Machine-learning estimates (not calculations):

Calculations on Nb2PdIr9 [P4/mmm] with ML-DFT-r2SCAN yield a reflectance (450 nm) of 64 %.
Calculations on C2WY [R-3m] with ML-DFT-r2SCAN yield a reflectance (450 nm) of 41 %.